Estimates from a network trained on simulations for known or invented materials:

compound & symmetry & system & theory & κ_lat [W/m-K] \\
\hline
Cu1 Mg1 Se3 Y1 & P21/m & at 300 K & ML-r²SCAN+rVV10 & 1.76 \\
Be1 Na2 O4 Si1 & Pc & at 300 K & ML-r²SCAN & 7.1 \\
Ba2 O7 Ta2 & I4/mmm & at 300 K & ML-r²SCAN+rVV10 & 5.5 \\
F3 Lu1 & P-3c1 & at 300 K & ML-r²SCAN & 2.37 \\
F6 Li3 Y1 & Pna21 & at 300 K & ML-r²SCAN+U & 1.94 \\
Ga1 K1 S2 & I-42d & at 300 K & ML-r²SCAN & 1.10 \\
Hg2 Mg3 Se5 & Imm2 & at 300 K & ML-r²SCAN & 1.08 \\
B6 Mn1 O18 Sr6 Y1 & P-1 & at 300 K & ML-r²SCAN+U & 2.06 \\
Ag1 Ca1 Ga1 Se3 & Cm & at 300 K & ML-r²SCAN+rVV10 & 0.81 \\
Ba3 Fe4 O21 P4 W1 & P63mc & at 300 K & ML-r²SCAN+U & 1.97 \\
Nb1 S6 Sc1 Sr2 & Cm & at 300 K & ML-r²SCAN & 1.28 \\
Li4InGa3S8 & I-42d & at 300 K & ML-r²SCAN & 8.2 \\
Cr2 Fe1 Na1 O8 & C2/m & at 300 K & ML-r²SCAN+U & 2.05 \\
CaHf2WO8 & Cmmm & at 300 K & ML-r²SCAN & 9.4 \\
Ba1 Mg1 Sb2 Sr1 & Cmc21 & at 300 K & ML-r²SCAN+rVV10 & 1.93 \\
Be2 Cd1 Hg1 Se4 & I-42m & at 300 K & ML-r²SCAN+rVV10 & 3.05 \\
Tl2CO3 & Pccn & at 300 K & ML-r²SCAN & 0.66 \\
In4 Mn1 S8 Zn1 & Cm & at 300 K & ML-r²SCAN+rVV10 & 5.2 \\
tusionite (MnSn(BO3)2) & - & at 300 K & ML-r²SCAN+U & 11.5 \\
Ba3LuInS6 & R-3c & at 300 K & ML-r²SCAN+rVV10 & 2.09 \\
BaLaAlO4 & I4mm & at 300 K & ML-r²SCAN & 7.1 \\
Mg1 S2 Zn1 & I-42d & at 300 K & ML-r²SCAN & 14.9 \\
Ca1 Er3 In1 Ni2 S10 & P21/m & at 300 K & ML-r²SCAN & 1.40 \\
Cs1 In1 Mo2 O8 & P2/c & at 300 K & ML-r²SCAN & 1.22 \\
Nb1 O4 Sc1 & Cmcm & at 300 K & ML-r²SCAN & 10.8 \\
Cd3 Li3 Mg1 N4 Na1 & P3m1 & at 300 K & ML-r²SCAN & 3.46 \\
Ho3Al5S12 & Ia-3d & at 300 K & ML-r²SCAN & 2.41 \\
H6 K1 Na1 O6 Pd1 & Cm & at 300 K & ML-r²SCAN+rVV10 & 2.49 \\
Al3 Ba1 La1 O7 & Cmm2 & at 300 K & ML-r²SCAN & 3.49 \\
Ca1 Mo3 O8 Sc1 & Cc & at 300 K & ML-r²SCAN+U & 6.2 \\
Ga1 Ge1 O6 Sb1 & P42nm & at 300 K & ML-r²SCAN & 24.6 \\
ZnCdHg3Te4Se & P21 & at 300 K & ML-r²SCAN & 0.44 \\